# Output of a DFT surrogate for possibly hypothetical materials

| Compound | Functional | Remark | Result |
|---|---|---|---|
| Pt(111) on RuO2(100) (rutile structure) | ML-r²SCAN+rVV10 | this method failed a lab check | work of separation 1.77 J m-2 |
| Zn0.6875Cd0.3125Se/In0.3125Al0.6875As on Zn0.875Cd0.125Se(001) | ML-HSE06 with spin–orbit coupling | this method failed a lab check | barrier height for holes going from Zn₀.₆₈₇₅Cd₀.₃₁₂₅Se to In₀.₃₁₂₅Al₀.₆₈₇₅As -0.60 eV |